Surrogate-model predictions

ML-predicted r²SCAN+rVV10 run on Li2CeN2(0001) on top of Cs2PtCl6(111) finished: work of separation W_sep = 0.74 J/m²
ML-predicted r²SCAN+rVV10 run on Ta(110) on HfSi2(111) (C49 structure) (remark: this method has passed no lab check, and failed one on pairs that react) finished: work of separation W_sep = 4.17 J/m²